Machine-learning estimates for possibly hypothetical materials (not simulated directly):

| compound | space group | case | theory | remark | result |
|---|---|---|---|---|---|
| amorphous As95Y5 oxide | - | - | ML-HSE06 | a learned potential made the glass | estimated bandgap with tail states 4.37 eV |
| HfS2 | Fd-3m | lutetium incorporated on the hafnium sublattice | ML-HSE06 | further charges may be stable | (0/+1) charge transition level above the VBM 0.04 eV |